Compound, Symmetry, System, Functional, Remark, Result
Cu(001) on CaO(001) (rock salt structure), -, -, ML-r2SCAN+rVV10 with HSE06 band edges, -, electron injection barrier 2.6 eV
Ru(10-11)/WSSe monolayer (Se side down), -, -, ML-r2SCAN+rVV10 with HSE06 band edges, this method failed a lab check, electron injection barrier 1.0 eV
SrTiO3(110)/La2SiO5(10-1) stack, -, -, ML-r2SCAN+rVV10 with HSE06 band edges, -, valence band offset ΔEv (positive if lower in La2SiO5) 0.2 eV
SiO2-Ta2O5-La2O3 glass (molar ratio 94.2:3.2:2.6), -, -, an ML model of a learned potential, -, volumetric mass density 2.7 g/cm^3
LaBiAs2Se3S3, "P-1, no. 2", -, ML-r2SCAN+rVV10, -, CBM effective mass 0.6 m_0
Al2AsP, R3m, "(01-12) surface, from the bulk band edges", ML-HSE06, -, ionisation energy 5.9 eV
SiO2-Nb2O5-ZrO2-TiO2 glass (molar ratio 74.3:14.3:8:3.4), -, -, ML-r2SCAN+rVV10, a learned potential made the glass, modulus of elasticity in tension 61 GPa
Fe11Ti(PO4)8, P-1, "neutral O vacancy, O-rich", ML-r2SCAN+U, -, energy of formation 4.7 eV
Ir6H14N4, C2/c, (010) surface, ML-r2SCAN+rVV10, -, surface energy σ 0.6 J m-2
Pt9AuMg2, P4/mmm, -, ML-r2SCAN, -, plasma frequency 5.3 eV
bilayer TiSbBr, -, -, ML-r2SCAN+rVV10, this method failed a lab check, work of adhesion (Wad) 0.28 J m-2
sodium chromate, "I4/mmm, no. 139", (112) slab, ML-r2SCAN, -, ionisation energy 6.4 eV
W2NiC3, "Pmmm, no. 47", -, ML-PBEsol, -, bulk modulus K 350 GPa
CdInPSe, "R3m, no. 160", -, ML-r2SCAN, -, shear modulus μ 24 GPa
B0.59Al0.21Si0.2O1.48N0.08 glass, -, -, ML-r2SCAN+rVV10, a learned potential made the glass, formation energy relative to the pure elements -2.6 eV per atom
NbRu(101) deposited on CsGeI3(11-20), -, -, ML-r2SCAN+rVV10 with HSE06 band edges, this method failed a lab check, electron injection barrier 0.9 eV
Y11Nb5N16, "P-6m2, no. 187", "neutral nitrogen vacancy defect (Vac_{N}), under nitrogen-rich conditions", ML-r2SCAN, -, energy of formation 2.9 eV
TmSbO4, "P2_1/c, no. 14", -, ML-r2SCAN, -, ΔEf -2.6 eV per atom
"InxAl1−xAs (x = 0.75)/InxAl1−xAs (x = 0.8125) heterojunction, pseudomorphic on GaSb(001)", -, -, ML-HSE06+SOC, this method failed a lab check, valence band offset ΔEv (positive if lower in In0.8125Al0.1875As) 0.0 eV
ErYPt2, "P2/m, no. 10", -, ML-r2SCAN, -, electrical resistivity at 300 K 17 μΩ cm
"NaSbO3/SrSnO3 heterojunction, pseudomorphic on PbHf0.25Ti0.75O3(001)", -, -, an ML model of a dielectric-dependent hybrid+SOC, this method failed a lab check, conduction band offset ΔEc (positive if lower in NaSbO3) 1.5 eV
amorphous Hf54Ti26Nb13Mo7 oxide, -, -, ML-r2SCAN+rVV10, a learned potential made the glass, modulus of elasticity in tension 124 GPa
AgV2(P2O7)2, P-1, "(102) surface, from the bulk band edges", ML-HSE06, -, ionisation energy 7.3 eV
CaCuZnMnSe4, "I-4, no. 82", -, ML-r2SCAN, -, ΔEf -0.9 eV per atom